Surrogate-model predictions

{"formula": "monoclinic hafnia", "sg": "#14", "case": "complex formed by a Sn atom occupying a Hf lattice site and a N atom occupying an O lattice site", "xc": "ML-estimated HSE06", "remark": "shallow levels aren't counted", "charge-state transition level (3+/4+) referenced to the VBM [eV]": 1.08}
{"formula": "theta-aluminum oxide", "case": "complex formed by a Hf atom occupying an Al lattice site and a Ge atom occupying an Al lattice site", "xc": "surrogate HSE06", "remark": "shallow levels aren't counted", "charge-state transition level (2−/−) referenced to the VBM [eV]": 6.1}